BaLaY6Si8 (I4mm); ML-r2SCAN+rVV10; B0 76 GPa
Ra3TbRhO6 (R-3c); ML-r2SCAN; B0 103 GPa
Zr4NbGa4Si6 (Fm-3m); ML-r2SCAN; B0 132 GPa
EuRhF6 (Fm-3m); ML-r2SCAN; B0 84 GPa
La6TiSe8 (Fm-3m); ML-r2SCAN+rVV10; B0 64 GPa
Cs2Ge4O7 (P-3m1); ML-r2SCAN; B0 49.0 GPa
Ru3Zn (Cm); ML-r2SCAN; B0 256 GPa
Ba3Pd2As2 (Immm); ML-PBEsol; B0 49.8 GPa